{"formula": "In0.25Ga0.75As/GaAs0.0625P0.9375 heterostructure on Al0.1875Ga0.8125P(001)", "xc": "ML-HSE06 + SOC", "remark": "this method failed a lab check", "electron barrier from the first layer into the second [eV]": 0.36}
{"formula": "Al0.875Ga0.125As0.25Sb0.75/AlAs0.3125P0.6875 heterostructure on GaSb(001)", "xc": "ML-HSE06 + SOC", "remark": "this method failed a lab check", "electron barrier from the first layer into the second [eV]": -0.73}
{"formula": "In0.1875Al0.3125Ga0.5As/Al0.125Ga0.875As on InAs(110)", "xc": "ML-HSE06 + SOC", "remark": "this method failed a lab check", "electron barrier from the first layer into the second [eV]": -0.16}
{"formula": "Zn0.0625Cd0.4375Mg0.5Se/Al0.0625Ga0.9375As0.0625Sb0.9375 heterostructure on GaSb(110)", "xc": "ML-HSE06 + SOC", "remark": "this method failed a lab check", "electron barrier from the first layer into the second [eV]": 0.23}
{"formula": "In0.5Ga0.5As0.375P0.625/AlAs0.9375P0.0625 heterostructure on GaAs(001)", "xc": "ML-HSE06 + SOC", "remark": "this method failed a lab check", "electron barrier from the first layer into the second [eV]": 0.13}
{"formula": "Al0.0625Ga0.9375N/Mg0.25Cd0.125Zn0.625O heterostructure on GaN(0001)", "xc": "ML-HSE06 + SOC", "remark": "this method failed a lab check", "electron barrier from the first layer into the second [eV]": -0.46}
{"formula": "In0.9375Ga0.0625As/In0.8125Al0.1875As heterostructure on Si0.75Ge0.25(110)", "xc": "ML-HSE06 + SOC", "remark": "this method failed a lab check", "electron barrier from the first layer into the second [eV]": 0.23}
{"formula": "In0.1875Al0.8125As0.5625P0.4375/In0.4375Al0.5625As heterostructure on GaAs(001)", "xc": "ML-HSE06 + SOC", "remark": "this method failed a lab check", "electron barrier from the first layer into the second [eV]": 0.11}
{"formula": "AlSb/Al0.125Ga0.875Sb heterostructure on CdS(001)", "xc": "ML-HSE06 + SOC", "remark": "this method failed a lab check", "electron barrier from the first layer into the second [eV]": 0.08}
{"formula": "In0.4375Ga0.5625P/In0.4375Al0.1875Ga0.375As heterostructure on InP(001)", "xc": "ML-HSE06 + SOC", "remark": "this method failed a lab check", "electron barrier from the first layer into the second [eV]": -0.30}
{"formula": "Al0.625Ga0.375P/Al0.625Ga0.375As0.875Sb0.125 on Si(001)", "xc": "ML-HSE06 + SOC", "remark": "this method failed a lab check", "electron barrier from the first layer into the second [eV]": 0.17}
{"formula": "Al0.0625Ga0.9375N/ZnO on GaN(0001)", "xc": "ML-HSE06 + SOC", "remark": "this method failed a lab check", "electron barrier from the first layer into the second [eV]": -0.46}